Rough figures, taken from calculations and perturbed at random

| Formula | Symmetry | Case | Method | Remark | Result |
|---|---|---|---|---|---|
| w-AlN | - | single Ca atom replacing Al directly beside an empty N lattice site | approximate HSE06 | - | ε(+1/0) measured down from the conduction band edge 3.52 eV |
| HfSiO4 | I41/amd | La_Hf substitution next to titanium at a hafnium site | approximate HSE06 | - | -2/-3 level, VBM-referenced 7.39 eV |
| SiC | F-43m | Br migration by the interstitial mechanism, 3C, charge -1 | approximate HSE06 | The final single points moved r2SCAN's barrier by -0.14 eV, so it depends on the k-points, or on which electronic state a run finds | diffusion barrier (in all three dimensions) 1.09 eV |
| monoclinic HfO2 | - | nearest-neighbour pair of a single Zr atom replacing Hf and Lu at a site normally held by Hf | approximate HSE06 | - | distance of the +1/0 level below the conduction band 5.98 eV |
| ZB InP | - | substitutional Si on the In sublattice paired with Sn at an In site | approximate HSE06 | - | binding energy (Fermi level at the conduction band's bottom) -0.43 eV |
| Hf0.5Zr0.5O2 in hafnia's polar orthorhombic form, with Hf and Zr in alternate (001) planes | - | Al_Hf-W_Hf complex | approximate HSE06 | - | energy gain upon Al_Hf(0) + W_Hf(+2) → Al_Hf–W_Hf(+2) 0.64 eV |
| monoclinic Ga2O3 | - | Zn_Ga substitutional defect as a nearest neighbour of one Mg atom in place of a host Ga atom | approximate HSE06 | the host may rearrange around Mg_Ga–Zn_Ga(+1) | +1/0 charge-state transition energy above the VBM 0.48 eV |
| C | Fd-3m | nearest-neighbor pair of sulfur replacing a carbon atom and boron in place of one carbon atom | approximate HSE06 | - | ε(0/-1) referenced to the valence band edge 4.64 eV |
| monoclinic ZrO2 | P21/c | C on O's site next to Hf on Zr's site | approximate HSE06 | C_O–Hf_Zr(+6) may not be converged; C_O(+6) may not be converged | energy gain upon C_O(+6) + Hf_Zr(0) → C_O–Hf_Zr(+6) -0.53 eV |
| crystalline InGaZnO4, with Ga and Zn ordered in rows | - | one Mg atom in place of a host Zn atom adjacent to one Sn atom in place of a host In atom | approximate HSE06 | - | binding energy at E_F = the valence band's top -0.14 eV |
| wurtzite ZnO | - | C_O-V_O pair with charge 0 | approximate HSE06 | - | migration energy (in all three dimensions) 2.12 eV |
| α-Al2O3 | - | vacant O site beside an O vacancy | approximate HSE06 | - | transition level above valence band (+1/0) 4.04 eV |
| rutile GeO2 | - | Ti(i) [+4] | approximate r2SCAN | In r2SCAN a form with the displaced host atom further from the guest, or the host further rearranged, lies up to 0.3 eV below the lowest compact form | kinetic barrier to long-range diffusion (along [0 0 1]) 0.86 eV |
| orthorhombic Si2N2O | - | nearest-neighbour configuration of a single F atom replacing O and a single O vacancy | approximate HSE06 | - | location of ε(+1/-1) above the valence band edge 3.75 eV |
| bixbyite In2O3 | Ia-3 | O atom at an interstitial site beside Ga substituting for In | approximate HSE06 | - | position of the +2/+1 level above the VBM 0.39 eV |
| rhombohedral LaAlO3 | R-3c | vacancy of La next to interstitial H | approximate HSE06 | the host may rearrange around v_La–H_i(0) | neutral-state association energy 6.47 eV |